formula & space group & theory & elastic shear modulus [GPa] \\
\hline
Mg$_{6}$CoO$_{8}$ (magnesium cobalt oxide) & No. 225 & ML-r2SCAN & 112 \\
Sc$_{3}$Mg$_{7}$N$_{2}$ (scandium magnesium nitride) & No. 166 & ML-PBEsol & 35.6 \\